Machine-learning estimates, not calculations

Compound  Theory  Remark  Work of separation [J m⁻²]
tetragonal WSi2(101)/rhombohedral GeSb2Te4(0001)  ML-estimated r2SCAN+rVV10  this method failed a lab check: work of separation  0.82
orthorhombic TiSi(001)/orthorhombic Cr3C2(001)  ML-estimated r2SCAN+rVV10  -  3.92
monoclinic Hf2Te(100)/tetragonal TaAs(001)  ML-estimated r2SCAN+rVV10  -  3.19
tetragonal InGaSb2(001) [zincblende (100)]/tetragonal MgF2(110)  ML-estimated r2SCAN+rVV10  -  0.4
hexagonal PdTe(10-10)/cubic BaNbO3(100)  ML-estimated r2SCAN+rVV10  -  1.24
orthorhombic Co2Si(001)/tetragonal ZrO2(001)  ML-estimated r2SCAN+rVV10  this method failed a lab check: work of separation  1.42
fcc Th(111)/hexagonal GaN(10-10)  ML-estimated r2SCAN+rVV10  this method failed a lab check: work of separation  2.82
P63mc MoN(10-10) on P6/mmm YSi2(10-10)  ML-estimated r2SCAN+rVV10  -  2.66